Estimated by a model fitted to DFT

estimated r2SCAN+rVV10 run on platinum(110) [Fm-3m] grown on bismuth tantalate (010) [Pnna] (remark: this method failed a lab check: work of separation) finished: work of separation per unit area = 1.19 J m⁻²
estimated r2SCAN+rVV10 run on ErMg(100) [Pm-3m] grown on Hf3Te2(001) [I4/mmm] finished: work of separation per unit area = 1.68 J m⁻²
estimated r2SCAN+rVV10 run on Zr5Si3(10-10) [P63/mcm] grown on LaRh(010) [Cmcm] finished: work of separation per unit area = 2.39 J m⁻²
estimated r2SCAN+rVV10 run on lead iodide (0001) [P63mc] [4H polytype] grown on nickel chloride (0001) [R-3m] finished: work of separation per unit area = 0.18 J m⁻²
estimated r2SCAN+rVV10 run on Fm-3m TaN(100) on I4/mmm Sr4As2O(001) (remark: this method failed a lab check: work of separation) finished: work of separation per unit area = 0.88 J m⁻²
estimated r2SCAN+rVV10 run on yttrium dihydride (111) [Fm-3m] grown on PdHg(110) [P4/mmm] finished: work of separation per unit area = 1.83 J m⁻²
estimated r2SCAN+rVV10 run on praseodymium nitride (100) [Fm-3m] grown on magnesium chloride (0001) [P-3m1] finished: work of separation per unit area = 0.25 J m⁻²
estimated r2SCAN+rVV10 run on vanadium diboride (10-11) [P6/mmm] grown on PdHg(110) [P4/mmm] finished: work of separation per unit area = 2.22 J m⁻²
estimated r2SCAN+rVV10 run on ThRh3(100) [Pm-3m] grown on lutetium pyrosilicate (110) [C2/m] (remark: this method failed a lab check: work of separation) finished: work of separation per unit area = 1.19 J m⁻²
estimated r2SCAN+rVV10 run on P63/mmc NbSe2(0001) on Pbcn MgTe2O5(010) (remark: this method failed a lab check: work of separation) finished: work of separation per unit area = 0.36 J m⁻²
estimated r2SCAN+rVV10 run on Pm-3m RuAl(110) on I4/mcm SrS2(112) (remark: this method failed a lab check: work of separation) finished: work of separation per unit area = 2.15 J m⁻²
estimated r2SCAN+rVV10 run on cesium peroxide (011) [Immm] grown on Ba2ZrO4(001) [I4/mmm] finished: work of separation per unit area = 0.2 J m⁻²